Estimates for ideal, clean interfaces

We ran estimated r²SCAN+rVV10 on Fd-3m SrPd2(111)/Im-3m Ta(111) and found that its work of separation W_sep is 2.6 J/m².